# Output of a DFT surrogate for known or invented materials (not calculations)

Sc6AgMg5 (Cmmm) | ML-r²SCAN | lowest plasmon energy: 11.9 eV
MgFe3Ag3Ge (Immm) | ML-r²SCAN | lowest plasmon energy: 12.9 eV
W5Ir6Ni intermetallic (Immm) | ML-r²SCAN | lowest plasmon energy: 15.3 eV
cadmium rhodium selenide (Cd3Rh3Se8) (R-3m) | ML-r²SCAN | lowest plasmon energy: 18.3 eV